Estimated by a model fitted to DFT

orthorhombic Mo$_2$C(010)/high-temperature BaSiO$_3$(001) interface | estimated r²SCAN+rVV10 (remark: this method failed a lab check: work of separation) | work of separation 1.1 J/m²
Ir(001) on BaO(110) (rock salt structure) | estimated r²SCAN+rVV10 (remark: this method failed a lab check: a work of adhesion's change between two substrates) | work of separation 1.6 J/m²
cubic Fe(110)/CsCl-type YbPd(111) interface | estimated r²SCAN+rVV10 | work of separation 2.9 J/m²
cubic PdCu$_3$(100)/cubic Fe$_3$O$_4$(100) interface | estimated r²SCAN+rVV10 | work of separation 1.7 J/m²
cubic Ir(110)/hexagonal Ru(0001) interface | estimated r²SCAN+rVV10 | work of separation 5.2 J/m²
B1 LiF(100)/cubic RuSe$_2$(100) interface | estimated r²SCAN+rVV10 | work of separation 0.3 J/m²
orthorhombic V$_6$Si$_5$(110)/tetragonal MoSi$_2$(001) interface | estimated r²SCAN+rVV10 | work of separation 3.4 J/m²
Fm-3m YB12(100) on I4/mmm TaNi2(110) | estimated r²SCAN+rVV10 | work of separation 4.4 J/m²
orthorhombic NbB(001)/B1 ErAs(100) interface | estimated r²SCAN+rVV10 | work of separation 2.2 J/m²
tetragonal CuMnAs(100)/hexagonal Ho(10$\bar{1}$1) interface | estimated r²SCAN+rVV10 | work of separation 2.8 J/m²
cubic Si(111)/rhombohedral RbErO$_2$(10$\bar{1}$4) interface | estimated r²SCAN+rVV10 | work of separation 1.3 J/m²
trigonal PtSe$_2$(0001)/cubic YPt$_3$(111) interface | estimated r²SCAN+rVV10 | work of separation 1.5 J/m²